Formula & Symmetry & Method & Estimated energy band gap [eV] \\
\hline
Bi$_2$Sn$_3$YLi & P2/c & ML-r²SCAN & 0.00 \\